Q: What does ML-r2SCAN meta-GGA give for La8In2Pd12O39 (R3)?
A: The bulk modulus is 167 GPa.

Task: estimate the ML-r2SCAN+D3 result for a-GaGeS (atomic ratio Ga:Ge:S = 11:10:79) (remark: a learned potential made the glass).
Answer: formation energy -0.19 eV/atom

Q: What does ML-GGA-PBEsol give for triclinic Li₄SnGe₂WO₁₀ (P-1, #2)?
A: The bulk modulus is 67 GPa.

Task: estimate the ML-r2SCAN with HSE06 band edges result for Y vacancy in CaY2S4 (Pnma) (in the growth that favours it most) (remark: further charges may be stable).
Answer: formation energy with Fermi level in mid gap 2.24 eV

Task: estimate the ML-r2SCAN meta-GGA result for tetragonal WCrB₂(1 1 0) surface (I4₁md, #109).
Answer: work function 4.79 eV

Q: What does ML-r2SCAN+rVV10 with HSE06 band edges give for Tl(0001) bonded to MgGa₂O₄(001) (spinel type)?
A: The electron barrier is 1.06 eV.

Q: What does ML-r2SCAN+rVV10 with HSE06 band edges give for ZrO₂(111) (Fm-3m) grown on BaSnO₃(100) (Pm-3m)?
A: The valence offset (film less substrate) is -0.18 eV.

Task: estimate the ML-r2SCAN meta-GGA result for rhombohedral Ag₃NSO₃ (R3c, #161).
Answer: electronic permittivity by r2SCAN 4.54